Rough figures, taken from calculations and perturbed at random.

As for the B-for-Si substitution in layer 2 of a-Ti0.50Si0.50/Si interface sample 26 (site 2, NN: 1 Ti + 4 Si), the E_seg (bulk → site) with approximate r²SCAN (VASP, relaxed) comes out at -0.58 eV.
Next is a-Ti0.50(Si,Ge)0.50/Si0.5Ge0.5 interface model 1 with Ga_Ge in plane 4 (site 4, first shell of 2 Ge and 2 Si), where approximate r²SCAN (VASP, unrelaxed, k points: 2) puts the E_seg (bulk → site) at about -0.47 eV.
For the E_seg (bulk → site) for substitutional B on Si site 2 of plane 3, with 4 Si nearest neighbors, in sample 1 of an amorphous Ni0.50Si0.50 contact to Si, the approximate HSE06 + spin-orbit coupling value is about -0.6 eV.
Modelling a-Ti0.33(Si,Ge)0.67/Si0.5Ge0.5 interface model 1 with Sb_Ge in plane 2 (site 4, first shell of 3 Ge and 1 Si) with approximate r²SCAN (VASP, relaxed, spin orbit: False), one finds that the E_seg (bulk → site) is -0.4 eV.
Approximate HSE06 + spin-orbit coupling predicts the E_seg (bulk → site) for the In-for-Si substitution in layer 2 of a-Ti0.62Si0.38/Si interface sample 2 (site 3, NN: 1 Ti + 4 Si) to be -1.0 eV.
The approximate r²SCAN (VASP, unrelaxed, k points: 4) data give the E_seg (bulk → site) for sulfur replacing silicon at site 1 (surrounded by 1 Ge and 3 Si) in atomic layer 4 of sample 4 of an amorphous Ti0.33(Si,Ge)0.67 contact on Si0.5Ge0.5 as about -0.30 eV.
Density functional theory with approximate r²SCAN (VASP, relaxed) puts the E_seg (bulk → site) for As for Si in plane 1 (site 4, with 3 Ti and 3 Si as neighbours) at a contact of amorphous Ti0.50Si0.50 on Si, wide sample 1 at about -0.66 eV.
[approximate r²SCAN (Ansatz, on VASP's structure)] The E_seg (bulk → site) for selenium replacing silicon at site 2 (surrounded by 1 Ge and 3 Si) in atomic layer 3 of sample 4 of an amorphous Ti0.33(Si,Ge)0.67 contact on Si0.5Ge0.5 is about -0.86 eV.
We report the approximate HSE06 + spin-orbit coupling E_seg (bulk → site) for the amorphous Ti0.50(Si,Ge)0.50 contact to Si0.5Ge0.5 with Si replaced by As at film site 6 (neighbouring atoms 2 Ti, 2 Ge and 1 Si, wide sample 6) as about -1.2 eV.
If you need the E_seg (bulk → site) for Al_Ge on the film side of the a-Ti0.33(Si,Ge)0.67/Si0.5Ge0.5 contact (sample 4, site 4, neighbors: 2 Ti + 3 Ge + 1 Si), approximate HSE06 + spin-orbit coupling gives -1.42 eV.
The predicted E_seg (bulk → site) for the P dopant occupying void site 1, surrounded by 1 Ti, 2 Ge and 4 Si atoms, in the film of amorphous-Ti0.50(Si,Ge)0.50-on-Si0.5Ge0.5 contact sample 14, using approximate HSE06 + spin-orbit coupling, is 0.82 eV.
What does approximate r²SCAN (Ansatz, on VASP's structure) give for the E_seg (bulk → site) of gallium replacing silicon at site 1 (surrounded by 1 Ge and 3 Si) in atomic layer 2 of sample 13 of an amorphous Ti0.50(Si,Ge)0.50 contact on Si0.5Ge0.5? 0.0 eV.
The approximate HSE06 (Ansatz, unrelaxed, k points: 2, spin orbit: False) number for the E_seg (bulk → site) of Sn for Si in plane 2 (site 1, with 4 Si as neighbours) at a contact of amorphous Mo0.33Si0.67 on Si, sample 2 is about -0.18 eV.
Within the approximate r²SCAN (VASP, relaxed) approximation, the E_seg (bulk → site) for As for Ge in plane 1 (site 6, with 1 Ti, 1 Ge and 2 Si as neighbours) at a contact of amorphous Ti0.50(Si,Ge)0.50 on Si0.5Ge0.5, wide sample 6 takes the value -1.41 eV.
The approximate r²SCAN (VASP, relaxed) E_seg (bulk → site) for substitutional B on Si site 1 of plane 2, with 4 Si nearest neighbors, in sample 1 of an amorphous Ni0.50Si0.50 contact to Si is about -0.4 eV.
